Learned estimates of DFT results (not first-principles results).

cubic zinc fluorozirconate by ML-DFT (r2SCAN) → r2SCAN high-frequency relative permittivity 2.12
BaSrTaInO6 [#87] by ML-DFT (r2SCAN) → r2SCAN high-frequency relative permittivity 4.19
WNi4/In2AsP(001) interface by ML-DFT (r2SCAN) → areal energy density of the interface 0.39 J/m²
elemental iron (Fe) [#194], dilute-limit Al incorporation by ML-DFT (r2SCAN) → solution energy relative to the elemental solute -0.70 eV
ordered InSb0.75P0.25 [#215] by ML-r²SCAN+rVV10 → average linear thermal expansion coefficient at room temperature 5.3 ppm/°C
UGa2Fe4Si2Ni4O6 [#31] by ML-DFT (r2SCAN) → incompressibility 151 GPa
Rb6FCl5 [#12] by ML-r²SCAN+rVV10 → effective mass of electrons 0.44 mₑ
Tb3CaAs2 [#164] by ML-DFT (r2SCAN) → modulus of elasticity in shear 29.3 GPa
Bi2MgS4 [#62], (101) slab by ML-r²SCAN+rVV10 → ionization energy 5.53 eV
Ho2NiSc6 [#65] by ML-DFT (r2SCAN) → bulk resistivity at room temperature 139 μΩ cm
film of AgV on ZrO2, interfacial oxygen 4.5 nm⁻² by ML-DFT (r2SCAN) (remark: a learned potential made the glass; this method failed a lab check) → EWF 4.19 eV
a-Mn6Ge20As16Se58 (at.%) by ML-r²SCAN+D3 (remark: a learned potential made the glass) → estimated bandgap without tail states 1.70 eV
Mg2MoO5 [C2/m], (31-2) surface by ML-DFT (r2SCAN) → surface energy 0.52 J/m²
Mg4VO6 [#1], (113) slab by ML-r²SCAN+U → ionization energy 4.03 eV
Y4Bi12Te21S3 [R-3] by ML-r²SCAN+rVV10 → estimated electronic band gap 1.05 eV
ThCoSb [#216], Sb interstitial (Sb_i) by ML-hybrid DFT (HSE06) (remark: further charges may be stable) → (0/+1) CTL above the VBM 0.74 eV
Sc3V3Fe2O15 [#15] by ML-r²SCAN+U (remark: without LO-TO splitting) → highest optical phonon frequency at Γ 943 cm^-1
YRhGe5 [P4/mmm] by ML-DFT (r2SCAN) → modulus of elasticity in shear 34.7 GPa
amorphous Si77N19H4 at 2.418 g/cm³ by ML-r²SCAN+rVV10 (remark: a learned potential made the glass) → energy of formation from the elements -0.11 eV/atom
HfTi3Al2Sb2Pt4 [I-42d] by ML-DFT (r2SCAN) (remark: without LO-TO splitting) → highest optical phonon frequency at Γ 339 cm^-1
La4N2Se3 [#15], As substituting for Se (AsSe) by ML-hybrid DFT (HSE06) (remark: further charges may be stable) → (−1/0) CTL above the VBM 0.96 eV
Sc3MgGa2 [#123], (001) slab by ML-DFT (r2SCAN) → r²SCAN adsorption energy of Cl -2.96 eV
Li2Mg22N7F25 [#123] by ML-r²SCAN+rVV10 → modulus of elasticity in shear 84 GPa
film of AuLu on SiO2 by ML-DFT (r2SCAN) (remark: a learned potential made the glass) → work per unit area to separate the interface without relaxation 1.86 J/m²